RbCa₂InO₄ (space group R-3m), (0001)-oriented surface by ML-DFT-r2SCAN => ionization potential 1.54 eV
Ag₂BeSnTe₂Se₂ (space group C2), (100)-oriented surface by ML-r2SCAN+rVV10 => ionization potential 5.02 eV
K3Ag3P2 (space group R-3m), (0001) surface by ML-r2SCAN+rVV10 => ionization potential 2.57 eV
Cu₂IBr (space group I-42d), (102)-oriented surface by ML-DFT-r2SCAN => ionization potential 5.02 eV
NaBaScF₆ (space group P2₁2₁2₁), (120)-oriented surface by ML-DFT-PBEsol => ionization potential 8.08 eV
RbSr2RuO5 (space group Immm), (101) surface by ML-DFT-r2SCAN => ionization potential 3.00 eV
Nd₄Zr₃O₁₂ (space group P2₁/c), (100)-oriented surface by ML-DFT-r2SCAN (remark: 4f levels left out) => ionization potential 5.34 eV
K₃Na₃Ta₂Cd₉O₁₇ (space group P-1), (010)-oriented surface by ML-DFT-r2SCAN => ionization potential 4.31 eV
dilithium selenide (space group P6₃/mmc), (11-22)-oriented surface by ML-r2SCAN+rVV10 => ionization potential 4.69 eV
KInBiF6 (space group Pmmm), (101) surface by ML-DFT-r2SCAN => ionization potential 5.46 eV
Sr₇Mg₁₇P₁₆ (space group P-3m1), (10-11)-oriented surface by ML-r2SCAN+D4 => ionization potential 3.79 eV
Ca₂TeSe (space group R-3m), (0001)-oriented surface by ML-r2SCAN+rVV10 => ionization potential 5.56 eV
RbP₅ (space group Pmc2₁), (010)-oriented surface by ML-r2SCAN+rVV10 => ionization potential 3.33 eV
SnNS (space group P2₁/c), (100)-oriented surface by ML-DFT-r2SCAN => ionization potential 5.02 eV
copper antimony disulphide (space group Pnma), (121)-oriented surface by ML-r2SCAN+rVV10 => ionization potential 5.00 eV
Sr4Ca6(O2)(PO4)6 (space group P-3), (12-31) surface by ML-DFT-r2SCAN => ionization potential 5.54 eV